These calculated values have been blurred a little, so none is exact

{"formula": "ferroelectric orthorhombic HfO2", "case": "Ta on the Hf site", "xc": "approximate HSE06", "0/-1 level, VBM-referenced [eV]": 5.01}
{"formula": "wurtzite AlN", "case": "silicon substituting for aluminum paired with a Zn_Al substitution", "xc": "approximate HSE06", "remark": "at or just beyond a band edge in HSE06", "ε(0/-2) − E_V [eV]": 5.61}
{"formula": "α-Al2O3", "case": "C_Al substitution paired with zinc in place of one aluminum atom", "xc": "approximate HSE06", "energy of the +1/0 transition above the valence band top [eV]": 1.37}
{"formula": "beta-Si3N4", "sg": "P63/m", "case": "Hf on the Si sublattice paired with Hf on the Si sublattice at nearest-neighbour distance", "xc": "approximate HSE06", "remark": "some electrons of Hf_Si–Hf_Si(-3) may be the host's own", "-2/-3 level relative to the VBM [eV]": 5.53}